Estimates, from a fitted model

Columns: ML-estimated fusion temperature [kelvins]; ML-estimated Debye temperature [K]
I₂O₇: 465 275
Ca₅P₃: 1755 376
K₃Sb₂F₉: 725 233
LaRb₂Cl₅: 950 190
Ni2Au: 1427 290
Cd₃SmBa₃Rb₃S₉: 1374 205
CsYS2: 1880 268
MoB₃: 2481 879